These calculated values have been blurred a little, so none is exact

approximate HSE06 predicts that the nearest-neighbour configuration of a single C atom replacing O and the Li_i defect in monoclinic HfO2 has a binding energy of the -1 complex of 1.14 eV.

approximate HSE06 predicts that the Y_Al-Zr_Al complex in wurtzite AlN has a position of the 0/-1 level above the VBM of 5.19 eV.

approximate HSE06 predicts that P on Si's site next to a vacancy of C in 3C-SiC (space group F-43m) has a ε(+1/0) referenced to the valence band edge of 2.24 eV.

approximate HSE06 gives the nearest-neighbour configuration of the La_Zr substitutional defect and the O monovacancy in m-ZrO2 a position of the +2/+1 level above the VBM of 0.04 eV.

approximate HSE06 gives the In_Si-In_Si pair in diamond cubic Si (space group Fd-3m) a binding energy with the Fermi level at mid-gap of 0.58 eV.

approximate HSE06 predicts that Ta replacing a Hf atom beside a Sr atom occupying a Hf site in Hf0.5Zr0.5O2 in hafnia's polar orthorhombic form, with Hf and Zr in alternate (001) planes (remark: some electrons of Sr_Hf–Ta_Hf(-5) may be the host's own; Sr_Hf–Ta_Hf(-5) may not be converged; Sr_Hf–Ta_Hf(-6) can rearrange into a lower defect; some electrons of Sr_Hf–Ta_Hf(-6) may be the host's own; Sr_Hf–Ta_Hf(-6) may not be converged) has a thermodynamic -5/-6 level above the valence band of 5.86 eV.

approximate HSE06 gives the 1NN complex of the S_N substitutional defect with the Cd_Ga substitutional defect in wurtzite GaN (space group P63mc) a complex binding energy, Cd_Ga(-1) + S_N(+1) → Cd_Ga–S_N(0) of 0.18 eV.

approximate HSE06 predicts that one Ga atom in place of a host Al atom as a nearest neighbour of F at a site normally held by O in α-Al2O3 has a binding energy (positive if they attract) (between neutral defects) of 1.15 eV.

approximate HSE06 gives Sn at a site normally held by C adjacent to a vacancy left by a missing C atom in cubic diamond (C) a (+1/0) level measured from the valence band maximum of 0.16 eV.

approximate r2SCAN predicts that Cu_int [+1] in α-quartz SiO2 has a rate-limiting migration barrier (along [0 0 1]) of 0.29 eV.